Calculated results with some random noise added

approximate HSE gives a $\mathrm{F_{O}}$-$\mathrm{Ti_{Ga}}$ pair in β-Ga$_{2}$O$_{3}$ (#12) a (+2/+1) level's depth below the conduction band minimum of 1.46 eV.
approximate HSE gives a $\mathrm{Sc_{Hf}}$-$\mathrm{V_{O}}$ pair in monoclinic HfO$_{2}$ (#14) (remark: at or just beyond a band edge in HSE06) a (−2/−3) level relative to the valence band maximum of 5.48 eV.
approximate HSE predicts that interstitial F next to interstitial H in monoclinic ZrO2 (P21/c) (remark: F_i–H_i can rearrange into a lower defect; F_i can rearrange into a lower defect) has a pairing energy (Fermi level at the conduction band minimum, isolated defects minus complex) of 0.2 eV.
approximate HSE predicts that a $\mathrm{P_{Si}}$-$\mathrm{Ti_{Hf}}$ pair in hafnon (HfSiO$_{4}$) (remark: P_Si–Ti_Hf(-5) may not be converged) has a (−3/−5) level relative to the valence band maximum of 6.92 eV.
approximate r²SCAN predicts that migration of the $\mathrm{O_{Si}}$–$\mathrm{V_{Si}}$ pair in Si (neutral, unpaired electrons: 2) (remark: If the spin changes on the way, to 0 unpaired electrons, the barrier in r2SCAN could be as low as 1.97 eV; If the spin changes on the way, to 0 unpaired electrons, the barrier in HSE06 could be as low as 2.16 eV; In r2SCAN, in the smaller cell, this record's own spin lies at only 1.89 eV at the highest saddle of the path with 0 unpaired electrons) has a three-dimensional migration energy of 2.3 eV.
approximate HSE predicts that a $\mathrm{V_{Si}}$-$\mathrm{F_{i}}$ pair in 4H-SiC (remark: v_Si–F_i can rearrange into a lower defect; v_Si can rearrange into a lower defect) has a pairing energy (neutral defects, isolated defects minus complex) of 5.27 eV.
approximate HSE gives a $\mathrm{Ti_{Hf}}$-$\mathrm{Y_{Zr}}$ pair in ZrHfO$_{4}$ (#7) (ordered alloy) a pairing energy ($\mathrm{Ti_{Hf}}^{0}$ + $\mathrm{Y_{Zr}}^{-1}$ ⇌ ($\mathrm{Ti_{Hf}}$-$\mathrm{Y_{Zr}}$)$^{-1}$, isolated defects minus complex) of 0.18 eV.
approximate HSE predicts that a $\mathrm{Mg_{Zn}}$-$\mathrm{V_{In}}$ pair in ZnGaInO$_{4}$ (#10) (ordered alloy) (remark: Mg_Zn–v_In(-3) can rearrange into a lower defect; Mg_Zn–v_In can rearrange into a lower defect) has a pairing energy ($\mathrm{Mg_{Zn}}^{0}$ + $\mathrm{V_{In}}^{-3}$ ⇌ ($\mathrm{Mg_{Zn}}$-$\mathrm{V_{In}}$)$^{-3}$, isolated defects minus complex) of -0.03 eV.